At the ML-r2SCAN level, Mn2Ni20Ge8C3 [Cc] shows a plasma energy of 1.9 eV.
According to ML-r2SCAN, Zn4InPd2Pt [C2/m] has a plasma energy of 6.7 eV.